| formula | symmetry | theory | remark | highest zone-center phonon [cm⁻¹] |
|---|---|---|---|---|
| B4Te3Mo4Se9 | P-4m2 | ML-r²SCAN+rVV10 | without LO-TO splitting | 740 |